compound	functional	remark	result
In0.5Al0.0625Ga0.4375As/InP, coherently strained to (110)-oriented InAs0.3125P0.6875	ML-HSE06 + spin-orbit coupling	this method failed a lab check	valence band offset of In0.5Al0.0625Ga0.4375As with respect to InP 0.42 eV
Ga0.375In0.625As/In0.3125Al0.4375Ga0.25As, coherently strained to (001)-oriented GaSb	ML-HSE06 + spin-orbit coupling	this method failed a lab check	valence band offset of In0.625Ga0.375As with respect to In0.3125Al0.4375Ga0.25As 0.11 eV
Ga0.1875Al0.8125P/Ga0.625Al0.375As, coherently strained to (001)-oriented GaAs	ML-HSE06 + spin-orbit coupling	this method failed a lab check	valence band offset of Al0.8125Ga0.1875P with respect to Al0.375Ga0.625As -0.59 eV
GaP0.0625As0.9375/AlP0.9375As0.0625, coherently strained to (001)-oriented Al0.5Ga0.5P	ML-HSE06 + spin-orbit coupling	this method failed a lab check	valence band offset of GaAs0.9375P0.0625 with respect to AlAs0.0625P0.9375 1.23 eV
In0.125Al0.1875Ga0.6875As/In0.375Al0.625Sb on InAs0.6875Sb0.3125(001)	ML-HSE06 + spin-orbit coupling	this method failed a lab check	valence band offset of In0.125Al0.1875Ga0.6875As with respect to In0.375Al0.625Sb -0.05 eV
MgS0.375Te0.625/In0.625Al0.375As0.75Sb0.25 on InP(001)	ML-HSE06 + spin-orbit coupling	this method failed a lab check	valence band offset of MgS0.375Te0.625 with respect to In0.625Al0.375As0.75Sb0.25 -0.95 eV
InAs/Ga0.6875In0.3125Sb, coherently strained to (110)-oriented GaSb	ML-HSE06 + spin-orbit coupling	this method failed a lab check	valence band offset of InAs with respect to In0.3125Ga0.6875Sb -0.74 eV
Ga0.625In0.375As/Al0.5In0.5P, coherently strained to (110)-oriented GaAs	ML-HSE06 + spin-orbit coupling	this method failed a lab check	valence band offset of In0.375Ga0.625As with respect to In0.5Al0.5P 0.93 eV